Machine-learning estimates (not simulated directly):

- amorphous Lu₀.₈Zr₀.₂O₁.₃₇N₀.₁₅/GaN interface: ML-r²SCAN with hybrid band edges (remark: a learned potential made the glass; this method failed a lab check) electron barrier from the semiconductor into the insulator 1.4 eV
- amorphous Si₂Lu₂O₇/1L WSe₂ interface: ML-r²SCAN with hybrid band edges (remark: a learned potential made the glass; this method failed a lab check) electron barrier from the semiconductor into the insulator 2.0 eV
- amorphous Nd₂Hf₂N₇/1L WS₂ interface: ML-r²SCAN with hybrid band edges (remark: a learned potential made the glass; this method failed a lab check; 4f levels left out) electron barrier from the semiconductor into the insulator 1.2 eV
- amorphous Y₀.₈Si₀.₂O₁.₆/1L MoS₂ interface: ML-r²SCAN with hybrid band edges (remark: a learned potential made the glass; this method failed a lab check) electron barrier from the semiconductor into the insulator 3.5 eV
- amorphous B0.6Al0.4O1.5 on InGaAs2: ML-r²SCAN with hybrid band edges, after melting in r²SCAN (remark: this method failed a lab check) electron barrier from the semiconductor into the insulator 4.4 eV
- amorphous Al₀.₆Hf₀.₄N₁.₁₃/GaN interface: ML-r²SCAN with hybrid band edges (remark: a learned potential made the glass; this method failed a lab check) electron barrier from the semiconductor into the insulator 0.6 eV
- amorphous Al₀.₈Sc₀.₂O₁.₅/GaAs interface: ML-r²SCAN with hybrid band edges (remark: a learned potential made the glass; this method failed a lab check) electron barrier from the semiconductor into the insulator 2.3 eV
- amorphous P₀.₆La₀.₄O₂.₁/SiGe interface: ML-r²SCAN with hybrid band edges (remark: a learned potential made the glass; this method failed a lab check) electron barrier from the semiconductor into the insulator 3.7 eV